Estimated by a model fitted to DFT

ML-predicted HSE06 gives N on interstitial sites with charge +1 in GaSb (zinc-blende) a hopping barrier for long-range diffusion of 1.01 eV.